Neural-network predictions for possibly hypothetical materials (not first-principles results):

[ML-r2SCAN+rVV10 with HSE06 band edges] Au(001) on Li2SiO3(100) (lithium metasilicate structure): electron Schottky barrier = 4.26 eV
[ML-r2SCAN+rVV10 with HSE06 band edges] Pt(001) on LaGaO3(010) (orthorhombic perovskite structure): electron Schottky barrier = 3.30 eV
[ML-r2SCAN+rVV10 with HSE06 band edges] rutile-type titanium dioxide (110) with a palladium(001) overlayer: electron Schottky barrier = 0.67 eV
[ML-r2SCAN+rVV10 with HSE06 band edges] lithium oxide (111) with a CuPd(110) overlayer: electron Schottky barrier = 4.92 eV
[ML-r2SCAN+rVV10 with HSE06 band edges] YLF(112) with a ruthenium(0001) overlayer: electron Schottky barrier = 4.23 eV
[ML-r2SCAN+rVV10 with HSE06 band edges] Co(0001) on Y2Si2O7(111) (thortveitite structure): electron Schottky barrier = 2.46 eV
[ML-r2SCAN+rVV10 with HSE06 band edges] strontium oxide (001) with a scandium trialuminide (111) overlayer: electron Schottky barrier = 1.35 eV
[ML-r2SCAN+rVV10 with HSE06 band edges] yttrium orthosilicate (−111) with a CuAu(101) overlayer: electron Schottky barrier = 3.38 eV
[ML-r2SCAN+rVV10 with HSE06 band edges] diamond-type carbon(001) with a molybdenum(110) overlayer: electron Schottky barrier = 4.25 eV
[ML-r2SCAN+rVV10 with HSE06 band edges] yttrium orthoaluminate (001) with a rhodium(111) overlayer: electron Schottky barrier = 3.87 eV
[ML-r2SCAN+rVV10 with HSE06 band edges] Au(001) on AlF3(11−20) (rhombohedral trifluoride structure): electron Schottky barrier = 1.99 eV
[ML-r2SCAN+rVV10 with HSE06 band edges] Ta(110) on Y2SiO5(−111) (X2 oxyorthosilicate structure): electron Schottky barrier = 2.30 eV
[ML-r2SCAN+rVV10 with HSE06 band edges] magnesium gallate (001) with a CuPd(110) overlayer: electron Schottky barrier = 1.87 eV
[ML-r2SCAN+rVV10 with HSE06 band edges] lead(II) oxide (001) with a sodium(110) overlayer: electron Schottky barrier = 0.15 eV
[ML-r2SCAN+rVV10 with HSE06 band edges] α-cristobalite-type silica(101) with a copper(111) overlayer: electron Schottky barrier = 3.90 eV
[ML-r2SCAN+rVV10 with HSE06 band edges] quartz-type germanium dioxide (0001) with a gold(001) overlayer: electron Schottky barrier = 0.61 eV
[ML-r2SCAN+rVV10 with HSE06 band edges] Al2SiO5(101) with a titanium aluminide (101) overlayer: electron Schottky barrier = 2.42 eV
[ML-r2SCAN+rVV10 with HSE06 band edges] Al2SiO5(101) with a lead(111) overlayer: electron Schottky barrier = 2.49 eV
[ML-r2SCAN+rVV10 with HSE06 band edges] rutile-type germanium dioxide (100) with a tungsten(110) overlayer: electron Schottky barrier = 0.27 eV
[ML-r2SCAN+rVV10 with HSE06 band edges] lanthanum gallate (100) with a barium(110) overlayer: electron Schottky barrier = 1.22 eV
[ML-r2SCAN+rVV10 with HSE06 band edges] Pd(111) on Na2O(111) (antifluorite structure): electron Schottky barrier = 2.62 eV
[ML-r2SCAN+rVV10 with HSE06 band edges] BaO-terminated barium zirconate (001) with a chromium(110) overlayer: electron Schottky barrier = 1.04 eV
[ML-r2SCAN+rVV10 with HSE06 band edges] lithium aluminate (100) with a chromium(110) overlayer: electron Schottky barrier = 2.15 eV
[ML-r2SCAN+rVV10 with HSE06 band edges] tetragonal zirconia-type hafnium oxide (001) with an iron(110) overlayer: electron Schottky barrier = 1.85 eV
[ML-r2SCAN+rVV10 with HSE06 band edges] Al(001) on Sr2TiO4(001) (K2NiF4 structure): electron Schottky barrier = -0.16 eV
[ML-r2SCAN+rVV10 with HSE06 band edges] zinc metatitanate (10−14) with a rhodium(111) overlayer: electron Schottky barrier = 1.75 eV
[ML-r2SCAN+rVV10 with HSE06 band edges] indium tantalate (010) with an iridium(001) overlayer: electron Schottky barrier = 1.95 eV
[ML-r2SCAN+rVV10 with HSE06 band edges] rutile-type titanium dioxide (100) with a cobalt aluminide (110) overlayer: electron Schottky barrier = 0.34 eV
[ML-r2SCAN+rVV10 with HSE06 band edges] lanthanum oxide (0001) with a gold(001) overlayer: electron Schottky barrier = 3.03 eV
[ML-r2SCAN+rVV10 with HSE06 band edges] barium oxide (110) with a Cu3Au(111) overlayer: electron Schottky barrier = 1.08 eV
[ML-r2SCAN+rVV10 with HSE06 band edges] Ir(001) on LaGaO3(010) (orthorhombic perovskite structure): electron Schottky barrier = 2.91 eV
[ML-r2SCAN+rVV10 with HSE06 band edges] Ni(001) on Ga2O3(0001) (corundum structure): electron Schottky barrier = 1.57 eV